ML-DFT-r2SCAN predicts that Mg₁₂Si₅Ge₂ (Immm) has a 33 component of the elastic stiffness tensor in Voigt notation of 108 GPa. ML-DFT-r2SCAN predicts that Ru₃Al₂Te (P4/nmm) has a 33 component of the elastic stiffness tensor in Voigt notation of 175 GPa. ML-DFT-r2SCAN gives MnPd2Bi (P4/mmm) a 33 component of the elastic stiffness tensor in Voigt notation of 139 GPa. ML-DFT-r2SCAN gives AgLi₇(P₂O₇)₂ (P1̄) a 33 component of the elastic stiffness tensor in Voigt notation of 111 GPa. ML-DFT-r2SCAN gives Pt₂Pd₃In₂ (C2/m) a 33 component of the elastic stiffness tensor in Voigt notation of 227 GPa. ML-DFT-r2SCAN gives Pd2MgIn2 (P-3m1) a 33 component of the elastic stiffness tensor in Voigt notation of 185 GPa. ML-DFT-r2SCAN predicts that Ho₄GeC₂S (P6̄m2) has a 33 component of the elastic stiffness tensor in Voigt notation of 204 GPa. ML-r2SCAN+rVV10 predicts that C₂₅H₃₁O₂Rh (P1) has a 33 component of the elastic stiffness tensor in Voigt notation of 22 GPa. ML-DFT-r2SCAN predicts that DyMo₆S₈ Chevrel phase has a 33 component of the elastic stiffness tensor in Voigt notation of 252 GPa. ML-r2SCAN+rVV10 and r2SCAN gives Rb₆BeS₄ (P6₃mc) a 33 component of the elastic stiffness tensor in Voigt notation of 34 GPa. ML-DFT-r2SCAN predicts that Ni₂HfSn₂ (Cmcm) has a 33 component of the elastic stiffness tensor in Voigt notation of 196 GPa. ML-DFT-r2SCAN predicts that Rh₄AsTe₃ (Pmm2) has a 33 component of the elastic stiffness tensor in Voigt notation of 188 GPa. ML-DFT-r2SCAN gives Y5Pt2Au (I4/mcm) a 33 component of the elastic stiffness tensor in Voigt notation of 93 GPa. ML-r2SCAN+rVV10 and r2SCAN gives BaAg₂SnTe₂S₂ (C2) a 33 component of the elastic stiffness tensor in Voigt notation of 50 GPa. ML-DFT-r2SCAN predicts that ZrTa₅Si₃ (P6₃/m) has a 33 component of the elastic stiffness tensor in Voigt notation of 350 GPa. ML-DFT-r2SCAN predicts that TaCrMg (Amm2) has a 33 component of the elastic stiffness tensor in Voigt notation of 180 GPa. ML-DFT-r2SCAN gives Mg₂Ta₅C₆ (R3̄m) a 33 component of the elastic stiffness tensor in Voigt notation of 339 GPa. ML-r2SCAN+U predicts that Ba₂Cu₂CdCl₁₂ (P1̄) has a 33 component of the elastic stiffness tensor in Voigt notation of 40 GPa. ML-DFT-r2SCAN gives Sc₂Pd₂Si (Fdd2) a 33 component of the elastic stiffness tensor in Voigt notation of 174 GPa. ML-DFT-r2SCAN predicts that LaCu₂Pd₄Ga (R3̄m) has a 33 component of the elastic stiffness tensor in Voigt notation of 157 GPa. ML-DFT-r2SCAN gives BaHf₉Zr₂Co₁₂ (P3̄1m) a 33 component of the elastic stiffness tensor in Voigt notation of 173 GPa. ML-DFT-r2SCAN predicts that Ti₅Mn₄Nb₅Pd₆ (Cmc2₁) has a 33 component of the elastic stiffness tensor in Voigt notation of 231 GPa. ML-DFT-r2SCAN predicts that La₂Cu₄Mg₃O₂ (I4/mmm) has a 33 component of the elastic stiffness tensor in Voigt notation of 124 GPa. ML-r2SCAN+U gives Zn₂CuIrTe₆ (P2₁/c) a 33 component of the elastic stiffness tensor in Voigt notation of 87 GPa. ML-DFT-r2SCAN predicts that Si₂Ag₃ (P3̄m1) has a 33 component of the elastic stiffness tensor in Voigt notation of 153 GPa. ML-DFT-r2SCAN gives Sr₂CaCo₄Ge₃ (P4̄m2) a 33 component of the elastic stiffness tensor in Voigt notation of 81 GPa. ML-DFT-r2SCAN gives CuY2O4 (I-42d) a 33 component of the elastic stiffness tensor in Voigt notation of 229 GPa. ML-DFT-r2SCAN gives Sc3V3Cr2C11 (Cmcm) a 33 component of the elastic stiffness tensor in Voigt notation of 436 GPa. ML-DFT-r2SCAN gives Hf3Ti4Fe16In (Ibam) a 33 component of the elastic stiffness tensor in Voigt notation of 263 GPa. ML-DFT-r2SCAN predicts that Au₅SnGe (P4/mmm) has a 33 component of the elastic stiffness tensor in Voigt notation of 131 GPa. ML-DFT-r2SCAN gives Sc₁₀Sn₃Te₃ (P6̄2m) a 33 component of the elastic stiffness tensor in Voigt notation of 135 GPa. ML-DFT-r2SCAN predicts that TiHfCo2Ag4 (Amm2) has a 33 component of the elastic stiffness tensor in Voigt notation of 189 GPa.